Machine-learning estimates for materials that may not exist:

ML-r2SCAN+rVV10 and r2SCAN predicts that Rb$_{2}$LiTaO$_{4}$ (Fddd, orthorhombic) has a total IR intensity of 3285 km/mol.

ML-r2SCAN+rVV10 predicts that a-GePTe (atomic ratio Ge:P:Te = 14:33:53) (remark: a learned potential made the glass) has a ⟨CN⟩ of 2.6.